Estimated by a model fitted to DFT

Within ML-estimated r2SCAN+rVV10, P6222 TaGe2(10-10) on P-3m1 SnSe2(0001) (remark: this method failed a lab check: work of separation) is found to have a work of separation of 1.46 J m-2.

Within ML-estimated r2SCAN+rVV10, PdGe(011)/SrGeTeO6(11-22) (remark: this method failed a lab check: work of separation) is found to have a work of separation of 1.27 J m-2.

Within ML-estimated r2SCAN+rVV10, TiTe2(0001)/Ni3Sn4(001) is found to have a work of separation of 0.79 J m-2.

Within ML-estimated r2SCAN+rVV10, perovskite CaSnO3(001)/InGaN2(100) [wurtzite (11-20)] is found to have a work of separation of 2.08 J m-2.

Within ML-estimated r2SCAN+rVV10, Ti3AlC(110)/PbSe(110) (remark: this method failed a lab check: work of separation) is found to have a work of separation of 2.88 J m-2.

Within ML-estimated r2SCAN+rVV10, CoSi(110)/ThN(110) is found to have a work of separation of 2.51 J m-2.

NbP(103)/K(110) was studied in ML-estimated r2SCAN+rVV10, where its work of separation equals 1.04 J m-2.

Pm-3m TiIr3(110) on P42/mnm Ti2N(110) was studied in ML-estimated r2SCAN+rVV10, where its work of separation equals 5.81 J m-2.

Within ML-estimated r2SCAN+rVV10, CoGa(110)/Nb3Au(100) is found to have a work of separation of 3.59 J m-2.

Cu3Au(111)/TiO2(001) (anatase structure) was studied in ML-estimated r2SCAN+rVV10 (remark: this method failed a lab check: a work of adhesion's change between two substrates), where its work of separation equals 1.01 J m-2.

Within ML-estimated r2SCAN+rVV10, P42/mnm RuO2(100) on Pnma ThSe2(100) (remark: this method failed a lab check: work of separation) is found to have a work of separation of 1.54 J m-2.

HfB2(11-20)/Pd3Te2(110) was studied in ML-estimated r2SCAN+rVV10, where its work of separation equals 2.93 J m-2.

Within ML-estimated r2SCAN+rVV10, Pd2Si(11-21)/TiIr3(111) is found to have a work of separation of 4.13 J m-2.

AgCuS(001)/AlP(111)A was studied in ML-estimated r2SCAN+rVV10, where its work of separation equals 2.32 J m-2.

Within ML-estimated r2SCAN+rVV10, Sr(0001)/Nb5Si3(100) is found to have a work of separation of 1.88 J m-2.

Within ML-estimated r2SCAN+rVV10, Nb3Sn(100)/YMg(100) is found to have a work of separation of 2.86 J m-2.